Estimated by a model fitted to DFT

alpha-Al2O3 (R-3c), B on Al's site next to interstitial Mn | ML-estimated HSE06 (remark: shallow levels aren't counted) | double acceptor level (-/2-) above E_v: 7.25 eV
diamond cubic Si, interstitial vanadium atom neighboring N on a lattice site | ML-HSE06 (remark: shallow levels aren't counted) | donor level (+/0) above E_v: 0.54 eV
bixbyite In2O3, nearest-neighbor S_{O}–Cl_{O} pair | ML-HSE06 (remark: shallow levels aren't counted) | transition level (5+/3+) above E_v: 0.56 eV
rutile (TiO2), nearest-neighbor Sc_{Ti}–Ca_{Ti} pair | ML-HSE06 (remark: shallow levels aren't counted) | acceptor level (0/-) above E_v: 0.45 eV
monoclinic ZrO2 (P21/c), Ge on Zr's site next to interstitial C | ML-HSE06 (remark: shallow levels aren't counted) | transition level (0/2-) above E_v: 3.66 eV
o-HfO2 (Pca2_1), nearest-neighbor Va_{Hf}–Lu_{Hf} pair | ML-predicted HSE06 (remark: shallow levels aren't counted) | transition level (3-/5-) above E_v: 2.18 eV
4H-SiC, interstitial vanadium atom neighboring a substitutional Cl impurity at the C site | ML-estimated HSE06 (remark: shallow levels aren't counted) | double donor level (2+/+) above E_v: 2.08 eV
w-AlN, nearest-neighbor Mg_{Al}–As_{N} pair | surrogate HSE06 (remark: shallow levels aren't counted) | acceptor level (0/-) above E_v: 2.27 eV
bromellite (BeO), nearest-neighbor Va_{Be}–Cu_{Be} pair | ML-estimated HSE06 (remark: shallow levels aren't counted) | acceptor level (0/-) above E_v: 1.87 eV
wurtzite GaN (P63mc), F on N's site next to Sn on Ga's site | ML-HSE06 (remark: shallow levels aren't counted) | transition level (3+/+) above E_v: 1.44 eV
low quartz (SiO2), nearest-neighbor S_{O}–O_{Si} pair | ML-HSE06 (remark: shallow levels aren't counted) | double donor level (2+/+) above E_v: 1.26 eV
cassiterite (SnO2), nearest-neighbor Cr_{i}–In_{Sn} pair | estimated HSE06 (remark: shallow levels aren't counted) | double donor level (2+/+) above E_v: 1.98 eV
HfZrO4 (Pc), nearest-neighbor Y_{Zr}–Ca_{Zr} pair, ordered alloy phase | surrogate HSE06 (remark: shallow levels aren't counted) | donor level (+/0) above E_v: 0.61 eV
ZB GaAs, nearest-neighbor Li_{i}–Li_{i} pair | estimated HSE06 (remark: shallow levels aren't counted) | transition level (2+/0) above E_v: 1.26 eV
2H-WS2, nearest-neighbor Be_{i}–K_{W} pair | ML-estimated HSE06 (remark: shallow levels aren't counted) | acceptor level (0/-) above E_v: 0.3 eV
cubic InP (F-43m), nearest-neighbor Cl_{i}–Va_{In} pair | estimated HSE06 (remark: shallow levels aren't counted) | acceptor level (0/-) above E_v: 0.5 eV
β-Si3N4 (P6_3/m), nearest-neighbor Be_{i}–Ge_{Si} pair | ML-HSE06 (remark: shallow levels aren't counted) | transition level (0/2-) above E_v: 4.97 eV
2H-MoS2 (P63/mmc), Nb on Mo's site next to a vacancy of Mo | ML-predicted HSE06 (remark: shallow levels aren't counted) | double acceptor level (-/2-) above E_v: 0.65 eV
cubic Sc2O3 (Ia-3), B on Sc's site next to Zr on Sc's site | ML-predicted HSE06 (remark: shallow levels aren't counted) | triple donor level (3+/2+) above E_v: 0.07 eV
zinc-blende ZnTe, nearest-neighbor W_{Zn}–Hf_{Zn} pair | ML-predicted HSE06 (remark: shallow levels aren't counted) | donor level (+/0) above E_v: 1.5 eV
cubic diamond (C), nearest-neighbor Cl_{C}–Al_{C} pair | ML-predicted HSE06 (remark: shallow levels aren't counted) | double acceptor level (-/2-) above E_v: 4.98 eV
monoclinic Ga2O3, nearest-neighbor Cr_{i}–P_{Ga} pair | ML-predicted HSE06 (remark: shallow levels aren't counted) | donor level (+/0) above E_v: 3.75 eV